ML estimates (not simulated directly).

## Si₁₋ₓSnₓ (x = 0.125)/Si₁₋ₓGeₓ (x = 0.21875) heterostructure, coherently strained to (110)-oriented Ge
ML-HSE06 with spin–orbit coupling results
remark: this method failed a lab check
valence band offset of Si₀.₈₇₅Sn₀.₁₂₅ with respect to Si₀.₇₈₁₂₅Ge₀.₂₁₈₇₅: 0.04 eV

## AlN/In0.3125Al0.375Ga0.3125N on ZnO(10−10)
ML-HSE06 with spin–orbit coupling results
remark: this method failed a lab check
valence band offset of AlN with respect to In₀.₃₁₂₅Al₀.₃₇₅Ga₀.₃₁₂₅N: -0.53 eV

## ZnₓMg₁₋ₓSe (x = 0.8125)/GaAs₁₋ₓPₓ (x = 0.1875) heterostructure, coherently strained to (001)-oriented GaAs
ML-HSE06 with spin–orbit coupling results
remark: this method failed a lab check
valence band offset of Zn₀.₈₁₂₅Mg₀.₁₈₇₅Se with respect to GaAs₀.₈₁₂₅P₀.₁₈₇₅: -1.00 eV

## InₓGa₁₋ₓAs (x = 0.4375)/In₀.₁₈₇₅Al₀.₈₁₂₅As₀.₆₈₇₅Sb₀.₃₁₂₅ heterostructure, coherently strained to (001)-oriented In₀.₅Al₀.₅As
ML-HSE06 with spin–orbit coupling results
remark: this method failed a lab check
valence band offset of In₀.₄₃₇₅Ga₀.₅₆₂₅As with respect to In₀.₁₈₇₅Al₀.₈₁₂₅As₀.₆₈₇₅Sb₀.₃₁₂₅: 0.06 eV

## HgₓMg₁₋ₓSe (x = 0.375)/Al₀.₆₂₅Ga₀.₃₇₅As₀.₅₆₂₅Sb₀.₄₃₇₅ heterostructure, coherently strained to (110)-oriented InP
ML-HSE06 with spin–orbit coupling results
remark: this method failed a lab check
valence band offset of Hg₀.₃₇₅Mg₀.₆₂₅Se with respect to Al₀.₆₂₅Ga₀.₃₇₅As₀.₅₆₂₅Sb₀.₄₃₇₅: -1.12 eV

## InₓGa₁₋ₓP (x = 0.3125)/MgS₁₋ₓSeₓ (x = 0.1875) heterostructure, coherently strained to (001)-oriented GaP
ML-HSE06 with spin–orbit coupling results
remark: this method failed a lab check
valence band offset of In₀.₃₁₂₅Ga₀.₆₈₇₅P with respect to MgS₀.₈₁₂₅Se₀.₁₈₇₅: 1.76 eV

## Si₁₋ₓGeₓ (x = 0.875)/Si₁₋ₓGeₓ (x = 0.65625) heterostructure, coherently strained to (001)-oriented Si₀.₂₅Ge₀.₇₅
ML-HSE06 with spin–orbit coupling results
remark: this method failed a lab check
valence band offset of Si₀.₁₂₅Ge₀.₈₇₅ with respect to Si₀.₃₄₃₇₅Ge₀.₆₅₆₂₅: 0.19 eV

## In₀.₃₇₅Ga₀.₆₂₅As₀.₂₅Sb₀.₇₅/AlAs₁₋ₓSbₓ (x = 0.6875) heterostructure, coherently strained to (001)-oriented In₀.₁₂₅Al₀.₈₇₅Sb
ML-HSE06 with spin–orbit coupling results
remark: this method failed a lab check
valence band offset of In₀.₃₇₅Ga₀.₆₂₅As₀.₂₅Sb₀.₇₅ with respect to AlAs₀.₃₁₂₅Sb₀.₆₈₇₅: 0.39 eV

## Al0.9375Ga0.0625As0.5625P0.4375/In0.125Al0.875As0.6875P0.3125 on GaAs(001)
ML-HSE06 with spin–orbit coupling results
remark: this method failed a lab check
valence band offset of Al₀.₉₃₇₅Ga₀.₀₆₂₅As₀.₅₆₂₅P₀.₄₃₇₅ with respect to In₀.₁₂₅Al₀.₈₇₅As₀.₆₈₇₅P₀.₃₁₂₅: -0.08 eV

## ZnSe/ZnₓMg₁₋ₓSe (x = 0.9375) heterostructure, coherently strained to (001)-oriented InP
ML-HSE06 with spin–orbit coupling results
remark: this method failed a lab check
valence band offset of ZnSe with respect to Zn₀.₉₃₇₅Mg₀.₀₆₂₅Se: 0.05 eV

## InₓAl₁₋ₓN (x = 0.25)/In₀.₀₆₂₅Al₀.₈₁₂₅Ga₀.₁₂₅N heterostructure, coherently strained to (0001)-oriented GaN
ML-HSE06 with spin–orbit coupling results
remark: this method failed a lab check
valence band offset of In₀.₂₅Al₀.₇₅N with respect to In₀.₀₆₂₅Al₀.₈₁₂₅Ga₀.₁₂₅N: 0.28 eV

## GaP/Al0.5625Ga0.4375As0.0625P0.9375 on GaP(001)
ML-HSE06 with spin–orbit coupling results
remark: this method failed a lab check
valence band offset of GaP with respect to Al₀.₅₆₂₅Ga₀.₄₃₇₅As₀.₀₆₂₅P₀.₉₃₇₅: 0.27 eV